# Machine-learning estimates (not first-principles results)

## triclinic Co2VO4 (P-1), temperature: 300 K
ML-r2SCAN+U results
heat capacity weighted anharmonic linewidth percent of frequency: 2.07

## tetragonal SrGa2SiN4 (I-42m), temperature: 300 K
ML-r²SCAN results
heat capacity weighted anharmonic linewidth percent of frequency: 1.03

## monoclinic Y5Ag2Au3Se9O (C2/c), temperature: 300 K
ML-r²SCAN results
heat capacity weighted anharmonic linewidth percent of frequency: 6.66

## monoclinic Na2CeTe3 (C2/m), temperature: 300 K
ML-r²SCAN results
heat capacity weighted anharmonic linewidth percent of frequency: 3.60

## monoclinic Ba2CaMnCr2F14 (C2/c), temperature: 300 K
ML-r2SCAN+U results
heat capacity weighted anharmonic linewidth percent of frequency: 4.34

## monoclinic Y2MgB4O10 (P21/c), temperature: 300 K
ML-r²SCAN results
heat capacity weighted anharmonic linewidth percent of frequency: 1.15

## BiSnF7 (P21), at 300 K
ML-r²SCAN results
heat capacity weighted anharmonic linewidth percent of frequency: 5.94

## cubic thallium vanadium sulfide (Tl3VS4) (P-43m), temperature: 300 K
ML-r²SCAN results
heat capacity weighted anharmonic linewidth percent of frequency: 7.90